{"compound": "B₂O₁₉V₄Zn₆", "space_group": "#2", "method": "ML-r2SCAN", "second-order elastic constant C11 [GPa]": 169}
{"compound": "GaIr₂Sn", "space_group": "#123", "method": "ML-r2SCAN", "second-order elastic constant C11 [GPa]": 348}
{"compound": "CuIrPdSc", "space_group": "#47", "method": "ML-r2SCAN", "second-order elastic constant C11 [GPa]": 234}
{"compound": "Ho₂O₅Si", "space_group": "#3", "method": "ML-r2SCAN", "second-order elastic constant C11 [GPa]": 225}
{"compound": "Rb3Ti(O2)4", "space_group": "I-42m", "method": "ML-r2SCAN", "second-order elastic constant C11 [GPa]": 70}
{"compound": "EuSb2Ru3O10", "space_group": "P4/mmm", "method": "ML-r2SCAN", "second-order elastic constant C11 [GPa]": 325}
{"compound": "B₂Ru₃Tb", "space_group": "#191", "method": "ML-r2SCAN", "second-order elastic constant C11 [GPa]": 379}
{"compound": "Ga₃KO₂₀P₆", "space_group": "#20", "method": "ML-r2SCAN", "second-order elastic constant C11 [GPa]": 123}
{"compound": "PdPt2Cu9", "space_group": "P4/mmm", "method": "ML-r2SCAN", "second-order elastic constant C11 [GPa]": 227}
{"compound": "K₂O₈S₂Sn", "space_group": "#166", "method": "ML-r2SCAN and HSE06", "second-order elastic constant C11 [GPa]": 82}
{"compound": "Ca₃Zn₅", "space_group": "#63", "method": "ML-r2SCAN", "second-order elastic constant C11 [GPa]": 72}
{"compound": "Y5Al5Sb", "space_group": "P-6m2", "method": "ML-r2SCAN", "second-order elastic constant C11 [GPa]": 128}